Predictions of a model fitted to DFT for materials that may not exist.

When tetragonal LiScH4 (space group I4_1/a) is calculated with ML-DFT-HSE06, the clamped-ion polarisability is 7 Å³ per formula unit. When triclinic Rb12Ca2Hf3NiO16 (space group P1) is calculated with ML-DFT-HSE06, the clamped-ion polarisability is 54 Å³ per formula unit. When hexagonal KSc(SeO4)Cl2 (space group P6_322) is calculated with ML-DFT-r2SCAN, the clamped-ion polarisability is 16 Å³ per formula unit. When tetragonal CuSr2I6 (space group I4/mmm) is calculated with ML-DFT-HSE06, the clamped-ion polarisability is 51 Å³ per formula unit. We ran ML-DFT-r2SCAN on monoclinic Ag2CuAlF6 (space group C2/m) and found that its clamped-ion polarisability is 12 Å³ per formula unit. We ran ML-DFT-r2SCAN on Mg2MoO4(TeO3) (space group P21) and found that its clamped-ion polarisability is 16 Å³ per formula unit. When CuBe2GaS4 (space group P21) is calculated with ML-r²SCAN and r²SCAN+rVV10, the clamped-ion polarisability is 19 Å³ per formula unit. When monoclinic In3Al13S21 (space group Cm) is calculated with ML-r²SCAN and r²SCAN+rVV10, the clamped-ion polarisability is 79 Å³ per formula unit. When FrBrF4 (space group P1) is calculated with ML-DFT-HSE06, the clamped-ion polarisability is 9 Å³ per formula unit. We ran ML-DFT-HSE06 on trigonal Bi4In2O9 (space group P-3c1) and found that its clamped-ion polarisability is 33 Å³ per formula unit. When orthorhombic CsCN7 (space group P2_12_12_1) is calculated with ML-DFT-HSE06, the clamped-ion polarisability is 11 Å³ per formula unit. We ran ML-DFT-HSE06 on trigonal Pb3Zn3(SO6)(PO4)2 (space group P321) and found that its clamped-ion polarisability is 33 Å³ per formula unit. When tetragonal Zr3Sc3Nb8Sb4Te4 (space group I-42m) is calculated with ML-DFT-r2SCAN, the clamped-ion polarisability is 60 Å³ per formula unit. We ran ML-DFT-r2SCAN on monoclinic ScAl7N8 (space group Cm) and found that its clamped-ion polarisability is 22 Å³ per formula unit. We ran ML-r²SCAN and r²SCAN+rVV10 on Ba2CaAl2P4 (space group C2/m) and found that its clamped-ion polarisability is 38 Å³ per formula unit. We ran ML-DFT-HSE06 on orthorhombic BaYON (space group Pca2_1) and found that its clamped-ion polarisability is 11 Å³ per formula unit. We ran ML-r²SCAN+U and HSE06 on orthorhombic Mn2ZrSO8 (space group Cmmm) and found that its clamped-ion polarisability is 17 Å³ per formula unit. We ran ML-DFT-r2SCAN on Zn2Te3O8 (space group C2/c) and found that its clamped-ion polarisability is 23 Å³ per formula unit. We ran ML-DFT-HSE06 on CaGaNbO5 (space group C2/c) and found that its clamped-ion polarisability is 12 Å³ per formula unit. When BaSn(AsO4)2 (space group C2/m) is calculated with ML-DFT-r2SCAN, the clamped-ion polarisability is 18 Å³ per formula unit. When Ag3AsF12 (space group P-1) is calculated with ML-PBEsol+U, the clamped-ion polarisability is 29 Å³ per formula unit. When orthorhombic GdF3 (space group Cmcm) is calculated with ML-r²SCAN and r²SCAN+rVV10, the clamped-ion polarisability is 4.3 Å³ per formula unit. We ran ML-DFT-r2SCAN on trigonal Ca2MnZnSn2As4 (space group P-3m1) and found that its clamped-ion polarisability is 45 Å³ per formula unit. We ran ML-DFT-HSE06 on monoclinic CrSbOF9 (space group P2_1/c) and found that its clamped-ion polarisability is 11 Å³ per formula unit. We ran ML-r²SCAN and r²SCAN+rVV10 on orthorhombic Rb2HgCl4 (space group Pnma) and found that its clamped-ion polarisability is 20 Å³ per formula unit. We ran ML-r²SCAN and r²SCAN+rVV10 on hexagonal KHgTe (space group P6_3/mmc) and found that its clamped-ion polarisability is 18 Å³ per formula unit. We ran ML-DFT-HSE06 on tetragonal RbSr2I5 (space group I4/mcm) and found that its clamped-ion polarisability is 37 Å³ per formula unit. We ran ML-DFT-HSE06 on monoclinic Ag(Mn4H4N2)(NO2) (space group C2/c) and found that its clamped-ion polarisability is 20 Å³ per formula unit. When rhombohedral CsTl2InSe4 (space group R-3m) is calculated with ML-r²SCAN+U and HSE06, the clamped-ion polarisability is 38 Å³ per formula unit. When rhombohedral TlYSe2 (space group R-3m) is calculated with ML-DFT-HSE06, the clamped-ion polarisability is 18 Å³ per formula unit. When hexagonal SrCaTe2 (space group P6_3/mmc) is calculated with ML-r²SCAN and r²SCAN+rVV10, the clamped-ion polarisability is 20 Å³ per formula unit. We ran ML-DFT-r2SCAN on monoclinic ZnSn(PO4)2 (space group C2/m) and found that its clamped-ion polarisability is 13 Å³ per formula unit.